Al2Ag3Cr (space group R-3m, rhombohedral), (10-17) face | ML-DFT (r2SCAN) | surface energy per unit area 1.1 J/m²
BaSrGeO4 (space group P-3m1, trigonal), (01-12) face | ML-DFT (r2SCAN) | surface energy per unit area 0.8 J/m²
PtMgAuSiTe4 (space group I-4, tetragonal), (102) face | ML-r²SCAN+rVV10 | surface energy per unit area 0.4 J/m²
LaRu2 (space group Fd-3m), (211) surface | ML-DFT (r2SCAN) | surface energy per unit area 1.4 J/m²